The numbers that follow are not calculations or measurements: all are machine-learned estimates of what the specified method would give. Some random noise has been added.

Evaluating the segregation energy (negative when the best interface site is more stable than a site inside the semiconductor) for interstitial Fe at the interface of Si(001) with an overlayer of ErAs (rock salt) (remark: an idealized interface) with ML-r2SCAN gives -2.10 eV.
The energy of segregation (dopant at the optimal interface site minus dopant in the semiconductor) for the N interstitial at the plane of contact between Ni2Si and SiGe(001) (remark: an idealized interface), according to ML-r2SCAN, is -2.14 eV.
With the ML-r2SCAN functional, the segregation energy (energy change on moving the dopant from inside the semiconductor to its most stable interface site) for the Au_i defect sitting between the Cr film and the SiGe(001) surface (remark: an idealized interface) works out to about -2.7 eV.
Our ML-r2SCAN estimate of the best-site segregation energy for the Pd interstitial sitting between the La film and the Si(110) surface (remark: an idealized interface) is -2.2 eV.
Estimated energy of segregation (dopant at the optimal interface site minus dopant in the semiconductor) for the NbGe2/Si(001) interface with substitutional Ge (remark: an idealized interface) (ML-r2SCAN): -0.30 eV.
Density functional theory with ML-r2SCAN puts the segregation energy per dopant atom for Pt2Ge on Si(001) with substitutional Sn at the interface (remark: an idealized interface) at -0.77 eV.
Our ML-r2SCAN estimate of the segregation energy for one vanadium atom in an interstitial position located at the Si(111)/ScIr boundary (remark: an idealized interface) is about -1.92 eV.
In the case of the NiSi/SiGe(110) interface with an extra Al atom between lattice sites (remark: an idealized interface), the segregation energy (energy change on moving the dopant from inside the semiconductor to its most stable interface site) from ML-r2SCAN is about -2.3 eV.
